# Values estimated by a neural network for known or invented materials

CaCu₃Fe₂Sb₂O₁₂ [Pn3̄] by ML-hybrid DFT (HSE06) → electronic contribution to the dielectric constant 4.86
C₁₆F₁₁N₃ [P1̄] by ML-hybrid DFT (HSE06) → estimated E_gap 2.47 eV
α-gallium trifluoride by ML-DFT (r2SCAN) → hole effective mass 7.0 m_0
Tl₂TiGe₃O₉ [P6₃/m], (101̄0) surface plane by ML-DFT (r2SCAN) → ionisation energy 6.44 eV
ordered Na₂Sr₂Zr₀.₅Ti₀.₅O₅ [P4] by ML-DFT (r2SCAN) → electronic contribution to the dielectric constant 3.39
GeSb₂S₆ homobilayer by ML-r²SCAN+rVV10 (remark: this method failed a lab check) → ideal work of separation 0.275 J m⁻²
Rb₂CuAs [P1], (110) surface plane, from the bulk band edges by ML-hybrid DFT (HSE06) → ionisation energy 2.05 eV
antifluorite-type lithium oxide (110)/vanadium(110) interface by ML-r²SCAN+rVV10 with HSE06 band edges → Ec − EF at the interface 2.40 eV
silver metaborate [I4/mcm], (312) surface plane, from the bulk band edges by ML-hybrid DFT (HSE06) → ionisation energy 6.28 eV
Mg₃Sc₅TiCoRu₂ [Pmc2₁] by ML-DFT (r2SCAN) → modulus of elasticity in shear 34.4 GPa
amorphous Sb13Ge21Se66 by ML-DFT (r2SCAN) (remark: a learned potential made the glass) → low-frequency dielectric constant 11.5
Co2P [Pnma], (102) surface by ML-DFT (r2SCAN) → surface energy 1.89 J m⁻²